| compound | symmetry | method | predicted band gap [eV] |
|---|---|---|---|
| Nb₂₁Se₅S₄ | F4̄3m, No. 216 | ML-r²SCAN+rVV10 | 0.0 |